# A fitted model's guesses for real and hypothetical materials (not simulated directly)

- (102) YHf$_{3}$N$_{5}$ surface in #2: ML-DFT-r2SCAN ionization potential 4.01 eV
- Zr in #194, titanium dissolved at low concentration: ML-DFT-r2SCAN E$_{sol}$ relative to the pure solute element 0.26 eV
- Sr$_{3}$Ga$_{3}$N$_{5}$ in #2, at 300 K: ML-DFT-r2SCAN lattice thermal conductivity κ$_{l}$ in the absence of isotopic disorder 3.6 W/m-K
- YCr$_{3}$MoCl$_{3}$ in #139: ML-DFT-PBEsol bulk modulus B 49.0 GPa